Estimates from a network trained on simulations for real and hypothetical materials:

[ML-r2SCAN+rVV10] NaLi3Ca3ZnHg4Cl16 (space group P-1): hole mass = 5.4 m_e